A fitted model's guesses for possibly hypothetical materials (not calculations):

We ran an ML model of the study of adsorption in HSE06+D4 (starting from r2SCAN's structures) on the (110) surface of Mg2ZrO4 (space group P4322) and found that its ΔE_H* (HSE06+D4) is 0.8 eV.
We ran ML-RPBE on the (010) face of orthorhombic BiIr3 (space group Pmmn) and found that its OH adsorption energy (RPBE) is 0.8 eV.
When the (210) face of orthorhombic CuSnSi (space group Pnma) is calculated with an ML model of the study of adsorption in HSE06 (starting from r2SCAN's structures), the energy of hydrogen adsorption with the Heyd–Scuseria–Ernzerhof (HSE06) functional is -0.2 eV.
When the (20-1) face of monoclinic Ni8AlB2 (space group C2/m) is calculated with ML-RPBE, the N adsorption energy (RPBE) is -0.3 eV.